Properties predicted by machine learning for possibly hypothetical materials (not calculations):

## crystalline Hf3RuC4 on top of amorphous HfO2, with 2 O/nm² at the interface
ML-DFT-r2SCAN results
remark: a learned potential made the glass
unrelaxed work of separation: 3.66 J/m²

## USr3N4(100) (space group I4/mmm, No. 139)
ML-DFT-r2SCAN results
IP: 2.56 eV

## TlLuPSe6 (space group R3, No. 146)
ML-r2SCAN+rVV10 results
predicted band gap E_g: 0.00 eV

## BiCuS2 (space group Pm)
ML-DFT-r2SCAN results
m_e*: 0.37 m₀

## amorphous Ge47Se33Te20
ML-r2SCAN+rVV10 results
remark: a learned potential made the glass
energy of formation: -0.05 eV per atom

## crystalline RuTi on amorphous Al2O3
ML-DFT-r2SCAN results
remark: a learned potential made the glass; this method failed a lab check
effective work function (EWF): 4.12 eV

## film of Fd-3m SrPd2(111) on R-3m RbTmS2(0001), fit 2
ML-r2SCAN+rVV10 with HSE06 band edges results
remark: this method failed a lab check; 4f levels left out
φ_Bn: 1.25 eV

## Mg3Se2S(100) (space group Cmc21, No. 36)
ML-r2SCAN+rVV10 results
IP: 6.71 eV

## film of R-3m PdCoO2(0001) on R-3c AlF3(01-12)
ML-r2SCAN+rVV10 with HSE06 band edges results
remark: this method failed a lab check
φ_Bn: 3.51 eV

## dimagnesium carbide (space group Fm-3m, No. 225), Mg vacancy (V_Mg)
ML-r2SCAN with HSE06 band edges results
remark: further charges may be stable
(0/-1) charge transition level above the VBM: 0.12 eV

## MoSi2N4 monolayer contacted by Mo(100)
ML-r2SCAN+rVV10 results
unrelaxed work of separation W_sep: 1.06 J/m²

## amorphous Si42Al35Hf23 oxynitride with 17% N
ML-r2SCAN with HSE06's shift results
remark: a learned potential made the glass; this method failed a lab check
predicted band gap energy by the Tauc method: 4.92 eV

## BiAlxSc1−xO3 (x = 0.75)–NaSbO3 heterointerface on NdGaO3(001)
an ML model of a dielectric-dependent hybrid with spin–orbit coupling results
remark: this method failed a lab check
conduction band offset of the second layer with respect to the first layer: -1.11 eV

## amorphous Ge20Te16S64 (at.%)
ML-r2SCAN+rVV10 results
remark: a learned potential made the glass
modulus of elasticity in tension: 13.9 GPa

## CoMgSr3O6 (space group C2/c, No. 15)
ML-DFT-HSE06 results
ε_inf: 4.18

## Au4Y2Rb (space group I4/mmm, No. 139)
ML-r2SCAN, from the Fermi surface results
average plasma frequency ω_p: 3.72 eV

## OsRbH2Cl8(100) (space group P-1, No. 2)
ML-r2SCAN+rVV10 results
IP: 7.04 eV

## Sb2Br9 (space group P-3m1, No. 164)
ML-DFT-HSE06 results
predicted band gap E_g: 0.00 eV

## ZrPb2O4(110) (space group P42/mbc, No. 135), from the bulk band edges
ML-DFT-r2SCAN results
IP: 4.94 eV

## ytterbium monosulfide(111) (space group Fm-3m, No. 225)
ML-DFT-r2SCAN results
E_vac − E_F: 4.13 eV

## CdLiPO4 (space group Pna21, No. 33)
ML-DFT-r2SCAN results
shear elastic modulus: 34.4 GPa

## KNa3Y3Tl2Br18 (space group P312)
ML-DFT-HSE06 results
predicted band gap E_g: 0.55 eV

## amorphous (Nb2O5)0.471(TiO2)0.412(ZrO2)0.118
ML-r2SCAN+rVV10 results
remark: a learned potential made the glass
modulus of elasticity in tension: 85 GPa

## Fr3Bi2Br9 (space group P-3m1)
ML-r2SCAN+rVV10 results
remark: without LO-TO splitting
ω_max(Γ): 182 cm-1

## WCoYSe4O2(100) (space group Pna21, No. 33), from the bulk band edges
ML-DFT-r2SCAN results
IP: 5.82 eV

## amorphous As40Sb16Te24Se20 (at.%)
ML-r2SCAN+rVV10 results
remark: a learned potential made the glass
energy of formation: 0.03 eV per atom

## SrBiO3 (space group R3, No. 146)
ML-r2SCAN+rVV10 results
bulk elastic modulus: 91 GPa

## Mg4GeSi (space group R-3m, No. 166), at 300 K
ML-DFT-r2SCAN results
monoisotopic lattice thermal conductivity: 7.5 W/(m·K)

## Ga4Fe9Ta3 (space group Pm-3m, No. 221)
ML-DFT-r2SCAN results
bulk elastic modulus: 155 GPa

## film of P-6m2 WC(11-20) on Fm-3m BaO(100), fit 2
ML-r2SCAN+rVV10 with HSE06 band edges results
remark: this method failed a lab check
φ_Bn: 0.30 eV

## BaSiPbO4 (space group P-1, No. 2)
ML-DFT-r2SCAN results
ε_inf: 3.54

## Cu10Te4S13 (space group Cm), interstitial H
ML-r2SCAN with HSE06 band edges results
remark: further charges may be stable
(+1/0) charge transition level above the VBM: 0.89 eV